Surrogate-model predictions

monoclinic ZrO₂ in P2₁/c, no. 14, vacancy-assisted diffusion of substitutional Ca on Zr sites, charge state -6; ML-estimated DFT (r2SCAN); migration barrier 2.48 eV
monoclinic HfO₂ in P2₁/c, no. 14, Fe substituting for Hf next to a Ni interstitial; surrogate hybrid DFT (HSE06); binding energy Eb (> 0 is attractive) for Fe_Hf⁻¹ + Niᵢ⁺² ⇌ (Fe_Hf–Niᵢ)⁺¹ 1.07 eV
4H-SiC in P6₃mc, no. 186, Hfᵢ diffusion, charge state +2; surrogate DFT (r2SCAN); migration barrier 2.34 eV
beta-Ga₂O₃, Ge substituting for Ga next to Se substituting for O; surrogate hybrid DFT (HSE06) (remark: shallow levels aren't counted); (+3/+1) defect level above the top of the valence band 0.97 eV
2H-WS₂, Ca substituting for W next to Fe substituting for W; estimated hybrid DFT (HSE06); binding energy Eb (> 0 is attractive) for neutral pair from neutral constituents 0.54 eV
rutile GeO₂ in P4₂/mnm, no. 136, vacancy-assisted diffusion of substitutional C on O sites, charge state +2; ML-hybrid DFT (HSE06); migration barrier 2.44 eV
α-quartz SiO₂, Y substituting for Si next to a Cu interstitial; surrogate hybrid DFT (HSE06) (remark: shallow levels aren't counted); (+1/0) defect level above the top of the valence band 2.63 eV
Si3N4 in P63/m, Ge migration by the interstitial mechanism, β-phase, charge +4; ML-predicted hybrid DFT (HSE06); migration barrier 0.4 eV